Within ML-r²SCAN, In and Ir on each other's sites in Ir4CuIn4 in Imm2 (charge: 0) is found to have an energy to exchange two nearby atoms of 1.32 eV.